Compound & Symmetry & Method & Result \\
\hline
Sr$_9$CaBe$_2$Te$_{12}$ & R3m, #160 & ML-r²SCAN and r²SCAN+rVV10 & electronic permittivity 5.55 \\
Tl3BiO6 & R-3 & ML-DFT (r2SCAN) & electronic permittivity by r2SCAN 7.30 \\
SrFe$_2$O$_6$ & P$\bar{3}$1m, #162 & ML-r²SCAN0 & electronic permittivity 5.84 \\
PrRuTaO6 & P212121 & ML-hybrid DFT (HSE06) & electronic permittivity 5.41 \\
Sr$_{17}$LaCoTi$_6$Ge$_2$O$_{36}$ & I4mm, #107 & ML-DFT (r2SCAN) & electronic permittivity by r2SCAN 4.58 \\
Ba$_4$Li$_6$In$_2$PtS$_9$ & P2$_1$/m, #11 & ML-DFT (r2SCAN) & electronic permittivity 5.22 \\
PbSc$_2$S$_4$ & P4$_2$/ncm, #138 & ML-DFT (r2SCAN) & electronic permittivity 8.5 \\
CsYZnAs$_2$ & P3m1, #156 & ML-DFT (r2SCAN) & electronic permittivity by r2SCAN 9.3 \\
Sn$_5$Mo$_2$Pb$_3$Se$_6$O$_9$ & P2$_1$, #4 & ML-DFT (r2SCAN) & electronic permittivity 7.67 \\
Sr2Mg3Sn15Br6N10Cl4 & P1 & ML-DFT (r2SCAN) & electronic permittivity by r2SCAN 6.32 \\
pyrochlore Cd$_2$Nb$_2$O$_7$ & - & ML-hybrid DFT (HSE06) & electronic permittivity 5.23 \\
Ba2Sr5Ga2I2O9 & P21/m & ML-DFT (r2SCAN) & electronic permittivity by r2SCAN 3.65 \\
BaB$_2$SeS$_3$ & Cccm, #66 & ML-r²SCAN and r²SCAN+rVV10 & electronic permittivity 4.86 \\
Sr$_2$BrClF$_2$ & P4mm, #99 & ML-hybrid DFT (HSE06) & electronic permittivity 2.87 \\
ZnBe$_2$S$_3$ & Cc, #9 & ML-DFT (r2SCAN) & electronic permittivity 5.16 \\
VIn31P32 & P-43m & ML-DFT (r2SCAN) & electronic permittivity by r2SCAN 9.8 \\